ML-r2SCAN meta-GGA predicts that Sc4ZrNb7N12 [P-31m] has a modulus of elasticity in shear of 192 GPa.
ML-r2SCAN meta-GGA gives Ba$_{3}$CaAs$_{2}$F$_{2}$ [P$\bar{1}$, no. 2] a modulus of elasticity in shear of 18.7 GPa.
ML-r2SCAN meta-GGA gives ZnSc2B2 [Cmmm, No. 65] a modulus of elasticity in shear of 99 GPa.
ML-r2SCAN meta-GGA predicts that InNiGe [P3m1, no. 156] has a modulus of elasticity in shear of 38.7 GPa.
ML-r2SCAN meta-GGA predicts that BaSrZnGe [F-43m] has a modulus of elasticity in shear of 23.3 GPa.
ML-r2SCAN meta-GGA predicts that HfNbMnCo [F$\bar{4}$3m, no. 216] has a modulus of elasticity in shear of 87 GPa.
ML-r2SCAN+rVV10 gives Y$_{4}$As$_{2}$S$_{3}$ [P2/m, no. 10] a modulus of elasticity in shear of 41.3 GPa.
ML-r2SCAN+U predicts that Fe$_{3}$Nb(AsO$_{4}$)$_{6}$ [R3, no. 146] has a modulus of elasticity in shear of 26.7 GPa.